Values estimated by a neural network:

Compound, Space group, System, Method, Defect formation energy [eV]
Sc25Pd27Ga26, R3, "neutral Va_Sc center, Sc-rich", ML-DFT-r2SCAN, 1.53
CdSiSbP, I2_12_12_1, "neutral Va_P center, P-rich", ML-DFT-r2SCAN, 2.30